Surrogate-model predictions

compound  space group  case  functional  remark  result
MgO  Fm-3m  C on O's site next to interstitial N  ML-estimated DFT-HSE06  -  binding energy Eb (C_O (q = 0) + Nᵢ (q = +1) → (C_O–Nᵢ) (q = +1), isolated defects minus complex) 3.63 eV
wurtzite BeO  -  C-for-O substitution neighboring a Hf-for-Be substitution  ML-predicted DFT-HSE06  -  binding energy Eb (Fermi energy at the valence band edge, isolated defects minus complex) -3.06 eV
4H-SiC  -  Cl-for-C substitution neighboring an In-for-Si substitution  surrogate DFT-HSE06  -  binding energy Eb (Cl_C (q = +1) + In_Si (q = -1) → (Cl_C–In_Si) (q = 0), isolated defects minus complex) 1.27 eV
theta-Al₂O₃  -  N-for-O substitution neighboring a Zn-for-Al substitution  ML-predicted DFT-HSE06  -  binding energy Eb (Fermi energy at the valence band edge, isolated defects minus complex) 1.48 eV
monoclinic HfO2  P21/c  Li on Hf's site next to interstitial O  ML-DFT-HSE06  -  binding energy Eb (Li_Hf (q = 0) + Oᵢ (q = 0) → (Li_Hf–Oᵢ) (q = 0), isolated defects minus complex) 1.75 eV
Si  -  interstitial Cu neighboring interstitial vanadium  surrogate DFT-HSE06  -  binding energy Eb (Fermi energy at the valence band edge, isolated defects minus complex) -0.34 eV
C  Fd-3m  Sn on C's site next to interstitial Mn  estimated DFT-HSE06  shallow levels aren't counted  transition level ε(0/−) measured from the VBM 4.87 eV
HfZrO4  Pc  Sc on Hf's site next to interstitial O, an ordered alloy  estimated DFT-HSE06  -  binding energy Eb (neutral pair from neutral constituents, isolated defects minus complex) 0.67 eV
Ge  -  single vacancy neighboring interstitial Fe  estimated DFT-HSE06  shallow levels aren't counted  transition level ε(0/−) measured from the VBM 0.19 eV
ZnO  -  diffusion of the Ti_Zn-V_Zn complex, q = 0  ML-predicted DFT-HSE06  -  migration barrier 1.56 eV
tetragonal SnO  P4/nmm, #129  interstitial S diffusion, tetragonal, q = -2  ML-DFT-HSE06  -  migration barrier 0.46 eV
rutile SnO₂  P4₂/mnm, #136  F-for-O substitution neighboring interstitial N  ML-DFT-HSE06  -  binding energy Eb (neutral pair from neutral constituents, isolated defects minus complex) 1.41 eV